# A fitted model's guesses (not simulated directly)

Within ML-r²SCAN with HSE06 band edges, a Fe antisite on the Cd site in AgCd2FeS4 (I-42m) (at the defect's most favorable μ limit) (remark: further charges may be stable) is found to have an E_form at the VBM (q = 0) of 0.25 eV. Within ML-r²SCAN+rVV10 with HSE06 band edges, Cl replacing S in aluminum thiophosphate (P-42c) (at the defect's most favorable μ limit) (remark: further charges may be stable) is found to have an E_form at the VBM (q = 0) of 1.43 eV. Si on Ga's site in La3GaO6 (Cmc21) (in the growth that favours it most) was studied in ML-r²SCAN with HSE06 band edges (remark: further charges may be stable), where its E_form at the VBM (q = 0) equals 1.76 eV. A Sn antisite on the Si site in Cd2SnSiAs4 (I-4) (at the defect's most favorable μ limit) was studied in ML-r²SCAN+rVV10 with HSE06 band edges (remark: further charges may be stable), where its E_form at the VBM (q = 0) equals 0.01 eV. Within ML-r²SCAN with HSE06 band edges, a Se antisite on the Hg site in MgHg2Se3 (Cc) (at the defect's most favorable μ limit) (remark: further charges may be stable) is found to have an E_form at the VBM (q = 0) of 1.45 eV. Within ML-r²SCAN with HSE06 band edges, Se on Te's site in MgTe (R-3m) (in the growth that favours it most) (remark: further charges may be stable) is found to have an E_form at the VBM (q = 0) of 0.18 eV. Within ML-r²SCAN with HSE06 band edges, a Ba antisite on the Br site in Ba3PbBr4F4 (P4mm) (at the defect's most favorable μ limit) (remark: further charges may be stable) is found to have an E_form at the VBM (q = 0) of 3.72 eV. Within ML-r²SCAN with HSE06 band edges, C replacing As in tilasite (CaMg(AsO4)F) (at the defect's most favorable μ limit) (remark: further charges may be stable) is found to have an E_form at the VBM (q = 0) of 2.43 eV. N on S's site in Cu2CdSnS4 (I-4) (in the growth that favours it most) was studied in ML-r²SCAN with HSE06 band edges (remark: further charges may be stable), where its E_form at the VBM (q = 0) equals 3.34 eV. Within ML-r²SCAN with HSE06 band edges, Hg replacing Cu in cuprous oxide (Pn-3m) (at the defect's most favorable μ limit) (remark: further charges may be stable) is found to have an E_form at the VBM (q = 0) of 1.48 eV. Within ML-r²SCAN+rVV10 with HSE06 band edges, Cu on Mg's site in Mg3Sb2 (P-3m1) (in the growth that favours it most) (remark: further charges may be stable) is found to have an E_form at the VBM (q = 0) of 0.90 eV. La replacing Hg in BeIn6HgS11 (Cc) (at the defect's most favorable μ limit) was studied in ML-r²SCAN with HSE06 band edges (remark: further charges may be stable), where its E_form at the VBM (q = 0) equals 1.81 eV. Dy on Sc's site in Sc2Se3 (Fddd) (in the growth that favours it most) was studied in ML-r²SCAN with HSE06 band edges (remark: further charges may be stable), where its E_form at the VBM (q = 0) equals 0.16 eV. Within ML-r²SCAN with HSE06 band edges, Mg replacing Ga in gallium oxide (C2/m) (at the defect's most favorable μ limit) (remark: further charges may be stable) is found to have an E_form at the VBM (q = 0) of 1.98 eV. Interstitial H in Mg2B24C (P-4n2) (at the defect's most favorable μ limit) was studied in ML-r²SCAN with HSE06 band edges (remark: further charges may be stable), where its E_form at the VBM (q = 0) equals 3.32 eV. Within ML-r²SCAN+rVV10 with HSE06 band edges, a Te antisite on the S site in BaCuScTe2S (Cmcm) (at the defect's most favorable μ limit) (remark: further charges may be stable) is found to have an E_form at the VBM (q = 0) of 0.15 eV. Within ML-r²SCAN with HSE06 band edges, I replacing O in Ba2SrWO6 (R-3) (at the defect's most favorable μ limit) (remark: further charges may be stable) is found to have an E_form at the VBM (q = 0) of 2.99 eV. F vacancy in MgGeF6 (R-3) (in the growth that favours it most) was studied in ML-r²SCAN with HSE06 band edges (remark: further charges may be stable), where its E_form at the VBM (q = 0) equals 2.15 eV. Within ML-r²SCAN with HSE06 band edges, Si on Al's site in AlTaO4 (C2/m) (in the growth that favours it most) (remark: further charges may be stable) is found to have an E_form at the VBM (q = 0) of 1.73 eV. N replacing Se in cadmium selenide (Fm-3m) (at the defect's most favorable μ limit) was studied in ML-r²SCAN+rVV10 with HSE06 band edges (remark: further charges may be stable), where its E_form at the VBM (q = 0) equals 3.51 eV. Within ML-r²SCAN with HSE06 band edges, F replacing O in pabstite (BaSnSi3O9) (at the defect's most favorable μ limit) (remark: further charges may be stable) is found to have an E_form at the VBM (q = 0) of 2.60 eV. Within ML-r²SCAN with HSE06 band edges, Al replacing Ge in copper cadmium germanium selenide (I-42m) (at the defect's most favorable μ limit) (remark: further charges may be stable) is found to have an E_form at the VBM (q = 0) of 0.82 eV. Ba on Ni's site in Ni2IrO4 (I4/mmm) (in the growth that favours it most) was studied in ML-r²SCAN with HSE06 band edges (remark: further charges may be stable), where its E_form at the VBM (q = 0) equals 3.46 eV. Zr replacing Y in Y2ZnS4 (Pnma) (at the defect's most favorable μ limit) was studied in ML-r²SCAN with HSE06 band edges (remark: further charges may be stable), where its E_form at the VBM (q = 0) equals 0.67 eV. Within ML-r²SCAN+rVV10 with HSE06 band edges, Mg replacing Y in Ba2YGaTe5 (Cmc2_1) (at the defect's most favorable μ limit) (remark: further charges may be stable) is found to have an E_form at the VBM (q = 0) of 0.92 eV. A Cs antisite on the Bi site in Cs4Dy3BiSe2S6 (R-3m) (at the defect's most favorable μ limit) was studied in ML-r²SCAN with HSE06 band edges (remark: further charges may be stable), where its E_form at the VBM (q = 0) equals 2.73 eV. Within ML-r²SCAN+rVV10 with HSE06 band edges, Ge replacing Sb in SrCuSb (P6_3/mmc) (at the defect's most favorable μ limit) (remark: further charges may be stable) is found to have an E_form at the VBM (q = 0) of 0.11 eV. Within ML-r²SCAN with HSE06 band edges, a Na vacancy in Na4Li7CuP4 (P-43m) (at the defect's most favorable μ limit) (remark: further charges may be stable) is found to have an E_form at the VBM (q = 0) of 0.72 eV. In replacing Sn in tin telluride (Pnma) (at the defect's most favorable μ limit) was studied in ML-r²SCAN+rVV10 with HSE06 band edges (remark: further charges may be stable), where its E_form at the VBM (q = 0) equals 0.53 eV. Within ML-r²SCAN with HSE06 band edges, interstitial F in Na3AlF6 (Pna21) (in the growth that favours it most) (remark: further charges may be stable) is found to have an E_form at the VBM (q = 0) of 1.66 eV. Tb replacing Cd in Cu2CdSiSeS3 (Cm) (at the defect's most favorable μ limit) was studied in ML-r²SCAN with HSE06 band edges (remark: further charges may be stable), where its E_form at the VBM (q = 0) equals 2.21 eV. Within ML-r²SCAN with HSE06 band edges, Y replacing Sr in Sr(AsF6)F (P-1) (at the defect's most favorable μ limit) (remark: further charges may be stable) is found to have an E_form at the VBM (q = 0) of 1.94 eV.